# Values estimated by a neural network for known or invented materials (not calculations)

With ML-HSE06, we obtain for C7H2FBr2Cl (P2_1/m, monoclinic) an estimated lowest direct bandgap of 4.30 eV.

Calculations on Nb3Ga2GeRu3O20 (P-1, triclinic) with ML-HSE06 yield an estimated lowest direct bandgap of 1.82 eV.

With ML-r²SCAN+U, we obtain for InVO3 (P2/c) an estimated lowest direct bandgap of 1.27 eV.

Calculations on CaSiF6 (C2/m) with ML-r²SCAN yield an estimated lowest direct bandgap of 8.35 eV.